Compound & Theory & Remark & per-atom formation energy [eV/atom] \\
\hline
a-Si0.71La0.16Ta0.13O1.99 & ML-r²SCAN & a learned potential made the glass & -3.04 \\